{"compound": "Ti5GaGe3", "space_group": "P63/mcm", "method": "ML-r2SCAN meta-GGA", "predicted band gap [eV]": 0.00}
{"compound": "Li4CaBi2", "space_group": "R-3m", "system": "Mg on Li's site, in the growth that favours it most", "method": "ML-r²SCAN+rVV10 with HSE06 band edges", "remark": "further charges may be stable", "formation energy with Fermi level in mid gap [eV]": 0.37}
{"compound": "CsAgUTe3", "space_group": "Cmcm", "system": "Ag-site vacancy", "method": "ML-HSE06 hybrid DFT", "remark": "further charges may be stable", "transition level above valence band (0/-1) [eV]": 0.22}
{"compound": "NaMg4As3", "space_group": "R-3m", "system": "temperature: 300", "method": "ML-r2SCAN meta-GGA", "mean lattice thermal conductivity with one isotope of each element at 300 K by the Boltzmann equation in r2SCAN [W/(m K)]": 1.92}